Neural-network predictions for possibly hypothetical materials

Task: estimate the ML-DFT-r2SCAN result for H dissolved in Pt at 400 K.
Answer: grain boundary segregation free energy -0.2 eV

Q: What does ML-DFT-r2SCAN give for Pt dissolved in Ti at 650 K?
A: The grain boundary segregation free energy is -0.4 eV.

Task: estimate the ML-DFT-r2SCAN result for In dissolved in Au at 400 K.
Answer: grain boundary segregation free energy -0.3 eV

Task: estimate the ML-DFT-r2SCAN result for In in Al at 800 K.
Answer: grain boundary segregation free energy -0.5 eV

Q: What does ML-DFT-r2SCAN give for Br dissolved in Al at 650 K?
A: The grain boundary segregation free energy is -1.6 eV.

Task: estimate the ML-DFT-r2SCAN result for O dissolved in Ni at 900 K.
Answer: grain boundary segregation free energy -1.3 eV

Task: estimate the ML-DFT-r2SCAN result for Hf in Ni at 600 K.
Answer: grain boundary segregation free energy -0.9 eV

Task: estimate the ML-DFT-r2SCAN result for V in Ni at 450 K.
Answer: grain boundary segregation free energy -0.2 eV

Task: estimate the ML-DFT-r2SCAN result for Mg dissolved in Mo at 800 K.
Answer: grain boundary segregation free energy -0.5 eV

Task: estimate the ML-DFT-r2SCAN result for Pd dissolved in Rh at 500 K.
Answer: grain boundary segregation free energy -0.2 eV

Task: estimate the ML-DFT-r2SCAN result for Hf dissolved in Rh at 600 K.
Answer: grain boundary segregation free energy -0.3 eV

Task: estimate the ML-DFT-r2SCAN result for N dissolved in Cu at 850 K.
Answer: grain boundary segregation free energy -0.6 eV